a-Si-B-Mg-O-N (cation ratio Si:B:Mg = 79:11:10, N/(N+O) = 0.53); ML-r2SCAN with HSE06's shift (remark: a learned potential made the glass; this method failed a lab check); estimated optical band gap (Tauc) 5.04 eV